# Values estimated by a neural network

ML-r²SCAN+rVV10 with HSE06 band edges gives Tl (0001) bonded to Zr-terminated orthorhombic perovskite-type SrZrO3 (010) a Schottky barrier to the conduction band of 1.7 eV. ML-r²SCAN+rVV10 with HSE06 band edges predicts that S on Be's site in Be2SeS in P3m1 (remark: further charges may be stable) has a (0/-) defect level above the top of the valence band of 1.9 eV. ML-r2SCAN meta-GGA predicts that orthorhombic Tl3AsS4(010) surface in Pnma has an ionisation energy of 5.2 eV. ML-r2SCAN meta-GGA gives monoclinic Li3Mn2PuS6 in C2/m an estimated E_g of 0.0 eV. ML-r²SCAN+rVV10 with HSE06 band edges gives HfN (100) on a KLaO2 (10-14) substrate, coincidence cell 3 (remark: this method failed a lab check) a Schottky barrier to the conduction band of 0.5 eV. ML-r²SCAN+rVV10 gives VTe2/ML MoTe2 a W_ad (unrelaxed) of 0.3 J/m². ML-r2SCAN meta-GGA predicts that cubic Cu4TiSe4 in P-43m has an ε_inf of 9. ML-r²SCAN+rVV10 with HSE06 band edges gives the CdZnTe2 (001) [zincblende (100)]/CuBSe2 (103) heterointerface a valence-band edge of the film above that of the substrate of 0.2 eV. ML-DD-r²SCANH with spin-orbit coupling gives monoclinic In6Hg3Te4S8 in P21 an estimated E_g of 1.8 eV. ML-r²SCAN+rVV10 with HSE06 band edges gives Ti (0001) on a Th3N4 (0001) substrate (remark: this method failed a lab check) a Schottky barrier to the conduction band of 0.4 eV. ML-r²SCAN+rVV10 predicts that Ba2Nb5O9 (001) on a ThP (100) substrate (remark: this method failed a lab check) has an ideal work of separation (W_sep) of 1.6 J/m². ML-r²SCAN+rVV10 with HSE06 band edges predicts that a P-on-S substitution (PS) in rhombohedral RbYS2 in R-3m (in the growth that favours it most) (remark: further charges may be stable) has an energy of defect formation with the Fermi level at the gap centre of 1.4 eV. ML-HSE06+SOC gives the GaAs0.6875Sb0.3125/ZnSe interface, pseudomorphic on AlAs(001) (remark: this method failed a lab check) a valence-band edge of the first layer above that of the second layer of 1.4 eV. ML-r2SCAN meta-GGA predicts that monoclinic ZnSiAsSb(010) surface in Cc (from the bulk band edges) has an ionisation energy of 4.8 eV. ML-r²SCAN+rVV10 gives MgV2O6 (001) on an InGaSb2 (100) [zincblende (110)] substrate (remark: this method failed a lab check) an ideal work of separation (W_sep) of 0.3 J/m². ML-HSE06+SOC predicts that the In0.4375Ga0.5625P0.1875Sb0.8125/In0.8125Ga0.1875As interface, pseudomorphic on InP(001) (remark: this method failed a lab check) has a conduction-band edge of the second layer above that of the first layer of -0.7 eV. ML-r²SCAN+rVV10 gives the (10-10) surface of Zr4SnC3 in P63/mmc a WF of 3.5 eV. an ML model of a dielectric-dependent hybrid+SOC gives the SrTiO3/YScO3 interface, pseudomorphic on K0.5Ag0.5TaO3(001) (remark: this method failed a lab check) a valence-band edge of the first layer above that of the second layer of 0.3 eV. ML-r²SCAN+rVV10 with HSE06 band edges predicts that Pb (001) bonded to orthorhombic perovskite-type SrHfO3 (001) has a Schottky barrier to the conduction band of 2.1 eV. ML-r²SCAN+rVV10 with HSE06 band edges predicts that Ag (110) on a ZnP2 (001) substrate (remark: this method failed a lab check) has a Schottky barrier to the conduction band of 1.0 eV. ML-r2SCAN meta-GGA gives monoclinic GeRuPd in P21/c (remark: without LO-TO splitting) a maximum zone-center phonon frequency (no LO-TO splitting) of 267 cm^-1. ML-r²SCAN+rVV10 with HSE06 band edges predicts that monolayer arsenene on Cu(110) (remark: this method failed a lab check) has a Schottky barrier to the conduction band of 0.6 eV. ML-r2SCAN meta-GGA gives SrY2InO in P4/mmm an electron-phonon resistivity at 300 K of 34 μΩ cm. ML-r2SCAN meta-GGA predicts that the (31-1) surface of Tb5Hf2B13 in Pm has a surface energy σ of 1.9 J/m². ML-r²SCAN+rVV10 with HSE06 band edges predicts that Mg (0001) bonded to Hf-terminated orthorhombic perovskite-type SrHfO3 (101) has a Schottky barrier to the conduction band of 1.6 eV. ML-r²SCAN+rVV10 with HSE06 band edges gives Al(111) on Ti-ended PbTiO3(100) (tetragonal perovskite structure) a Schottky barrier to the conduction band of 0.4 eV. ML-r2SCAN meta-GGA predicts that orthorhombic YSn5(010) surface in Pmmn has a surface energy σ of 0.5 J/m². ML-r²SCAN+rVV10 predicts that tetragonal PrTeCl in P4/nmm (at 300 K) has an isotopically pure lattice thermal conductivity of 4 W m⁻¹ K⁻¹. ML-r2SCAN meta-GGA predicts that tetragonal Zn15Ga4Ag12Te8As4(100) surface in I4mm has a surface energy σ of 0.5 J/m². ML-r²SCAN+rVV10 gives Cu3Sn (001) on a LaCuOSe (102) substrate (remark: this method failed a lab check) an ideal work of separation (W_sep) of 0.9 J/m². ML-r²SCAN+rVV10 predicts that CoO(OH) in bilayer form (remark: this method failed a lab check) has a work of adhesion (W_ad) of 0.88 J/m². ML-r²SCAN+rVV10 gives trigonal Rb2Al3In5O13 in P-31m an E_f of -2.3 eV per atom.